Machine-learning estimates, not calculations

- m-hafnium oxide, Nb_{Hf}-Li_{i}: ML-predicted DFT-HSE06 association energy (Nb_{Hf} (q = -1) + Li_{i} (q = 0) → (Nb_{Hf}–Li_{i}) (q = -1), energy released on pairing) 0.37 eV
- silicon-I, S_{Si}-Zr_{Si}: estimated DFT-HSE06 association energy (S_{Si} (q = +1) + Zr_{Si} (q = 0) → (S_{Si}–Zr_{Si}) (q = +1), energy released on pairing) 0.84 eV
- 3C-silicon carbide, As_{i} migration, charge state 0: ML-DFT-r2SCAN migration barrier 1.79 eV
- hexagonal gallium nitride, V_{N}-Cl_{i}: ML-DFT-HSE06 (remark: shallow levels aren't counted) (+1/0) CTL above the VBM 2.09 eV